Surrogate-model predictions

Compound & Functional & Work of separation [J m-2] \\
\hline
cubic MgAg (110)/hexagonal Ru (0001) junction & ML-r2SCAN+rVV10 & 3.09 \\